| crystal | space group | system | functional | surface energy σ [J m⁻²] |
|---|---|---|---|---|
| strontium gallate (SrGa2O4) | I-4, tetragonal | (103) facet | ML-r2SCAN+rVV10 | 1.30 |
| Bi2In6Sc(11-20) | P-62m, hexagonal | - | ML-r2SCAN | 0.39 |